Q: What does ML-r2SCAN with HSE06's shift give for amorphous Hf-O-N (N/(N+O) = 0.11) (remark: a learned potential made the glass; this method failed a lab check)?
A: The predicted optical band gap (Tauc) is 4.30 eV.

Task: estimate the ML-r2SCAN with HSE06's shift result for amorphous Al45Ti29La26 oxynitride with 21% N (remark: a learned potential made the glass; this method failed a lab check).
Answer: predicted optical band gap (Tauc) 3.83 eV

Task: estimate the ML-r2SCAN with HSE06's shift result for amorphous Si-B-O-N (cation ratio Si:B = 53:47, N/(N+O) = 0.36) (remark: a learned potential made the glass; this method failed a lab check).
Answer: predicted optical band gap (Tauc) 5.30 eV

Task: estimate the ML-r2SCAN with HSE06's shift result for amorphous SiAlWOx (Si:Al:W = 80:12:8) (remark: a learned potential made the glass; this method failed a lab check).
Answer: predicted optical band gap (Tauc) 5.06 eV

Q: What does ML-r2SCAN with HSE06's shift give for amorphous PbTiOx (Pb:Ti = 62:38) (remark: a learned potential made the glass; this method failed a lab check)?
A: The predicted optical band gap (Tauc) is 3.30 eV.

Q: What does ML-r2SCAN with HSE06's shift give for amorphous As–Sb–Te (44 at.% As, 21 at.% Sb and 35 at.% Te) (remark: a learned potential made the glass; this method failed a lab check)?
A: The predicted optical band gap (Tauc) is 0.57 eV.

Q: What does ML-r2SCAN with HSE06's shift give for amorphous Al62B20Hf11Sr7 oxide (remark: a learned potential made the glass; this method failed a lab check)?
A: The predicted optical band gap (Tauc) is 6.10 eV.

Q: What does ML-r2SCAN with HSE06's shift give for amorphous Zr10Te76Se14 (remark: a learned potential made the glass; this method failed a lab check)?
A: The predicted optical band gap (Tauc) is 0.66 eV.

Task: estimate the ML-r2SCAN with HSE06's shift result for amorphous Sn–Si–As (61 at.% Sn, 35 at.% Si and 4 at.% As) (remark: a learned potential made the glass; this method failed a lab check).
Answer: predicted optical band gap (Tauc) 0.41 eV

Q: What does ML-r2SCAN with HSE06's shift give for amorphous Ga–Sn–Sb–Se (45 at.% Ga, 24 at.% Sn, 2 at.% Sb and 29 at.% Se) (remark: a learned potential made the glass; this method failed a lab check)?
A: The predicted optical band gap (Tauc) is 0.48 eV.

Task: estimate the ML-r2SCAN with HSE06's shift result for amorphous Zr-Si-O-N (cation ratio Zr:Si = 68:32, N/(N+O) = 0.23) (remark: a learned potential made the glass; this method failed a lab check).
Answer: predicted optical band gap (Tauc) 3.88 eV

Q: What does ML-r2SCAN with HSE06's shift give for amorphous Ta61As32La7 oxide (remark: a learned potential made the glass; this method failed a lab check)?
A: The predicted optical band gap (Tauc) is 4.74 eV.